ML estimates for known or invented materials.

When the (110) facet of Ga9Zn2Ba3 (space group Immm) is calculated with ML-r²SCAN, the surface formation energy is 0.65 J/m^2.
We ran an ML model of a dielectric-dependent hybrid + SOC on NaSbO3/KTaO3, coherently strained to (001)-oriented KTaO3 (remark: this method failed a lab check) and found that its valence band offset (first layer relative to the second layer) is -0.33 eV.
When Zr on Y's site in YF3 (space group Pm-3m) is calculated with ML-r2SCAN with HSE06 band edges (remark: further charges may be stable), the trap level E_t − E_v (0/1+) is 7.51 eV.
We ran ML-r2SCAN+rVV10 on bilayer CuGa3NH4I (remark: this method failed a lab check) and found that its work of separation W_sep is 0.286 J/m^2.
We ran ML-r²SCAN on a single manganese impurity atom in Zr (space group Im-3m) and found that its solution energy relative to the elemental solute is 0.24 eV.
We ran ML-r²SCAN on Ag3MgPd4Sr2 (space group P-4m2) and found that its bare plasma frequency ω_pl is 4.22 eV.
We ran ML-r2SCAN+rVV10 with HSE06 band edges on O on As's site in As2Se3 (space group P21/c) (remark: further charges may be stable) and found that its trap level E_t − E_v (0/1+) is 0.68 eV.
When a HfB2(11-20)/SiO2(100) (P41212) stack is calculated with ML-r2SCAN+rVV10 with HSE06 band edges (remark: this method failed a lab check), the electron barrier height is 3.02 eV.
We ran ML-HSE06 + SOC on Mg0.375Hg0.625Te/Hg0.3125Zn0.375Cd0.3125Te, coherently strained to (001)-oriented CdTe (remark: this method failed a lab check) and found that its conduction band offset (second layer relative to the first layer) is 0.13 eV.
When Ir_Te in Zn2CdMg2Te5 (space group C2) is calculated with an ML model of the study of a defect (r2SCAN+rVV10, against HSE06's band edges, with one trapped carrier's self-interaction removed) (remark: further charges may be stable), the defect formation energy (DFE) with E_F at the center of the band gap, under defect-favoring growth conditions is 2.79 eV.
We ran ML-r²SCAN on AgNb3N (space group Pnma) and found that its K_0 is 200 GPa.
We ran ML-r²SCAN on SnPd6Sr2 (space group C2/m) and found that its G is 30.6 GPa.
When CuNbTa3Se4S4 (space group P-6m2) is calculated with ML-r²SCAN, the G is 29.3 GPa.
We ran ML-r2SCAN, quasi-harmonic to first order on HfAl2BaO6 (space group Pm) and found that its average linear CTE at 300 K (r2SCAN) is 7.6 10⁻⁶/K.
We ran ML-HSE06 + SOC on In0.125Ga0.875Sb/GaAs0.25Sb0.75 on GaSb(001) (remark: this method failed a lab check) and found that its conduction band offset (second layer relative to the first layer) is -0.21 eV.
When the (111) facet of BeVZr2 (space group P4/mmm) is calculated with ML-RPBE, the RPBE-calculated adsorption energy E_ads for OH is -2.02 eV.
When interstitial Mg in K6Mg3Si13Ge2 (space group P-43m) is calculated with ML-r2SCAN with HSE06 band edges (remark: further charges may be stable), the trap level E_t − E_v (0/1+) is 1.08 eV.
When C8H20I4N2O2Pb (space group C2/c) is calculated with ML-r2SCAN+rVV10, the hole effective mass m_p* is 0.69 m₀.
We ran ML-r²SCAN on the Pu–V exchange defect in PbPtV4Pu2O16 (space group P-3) (charge: 0) and found that its swap energy ΔE_swap for two nearby atoms is 2.39 eV.
When the (130) facet of IrMg3O5 (space group Pmn21) is calculated with ML-r²SCAN, the WF is 4.43 eV.
We ran ML-r2SCAN+rVV10 on amorphous Si64B36 oxynitride with 52% N (remark: a learned potential made the glass) and found that its Young's modulus is 128 GPa.
We ran ML-r²SCAN on a dilute Mn solute in Sn (space group Fd-3m) and found that its solution energy relative to the elemental solute is 1.18 eV.
We ran ML-r2SCAN+rVV10 on the (10-1) facet of Tl2S3 (space group C2/c) and found that its ionisation energy is 4.69 eV.
We ran ML-r²SCAN on amorphous (ZnO)0.47(GeO2)0.28(SiO2)0.25 (remark: a learned potential made the glass) and found that its DC dielectric constant is 8.6.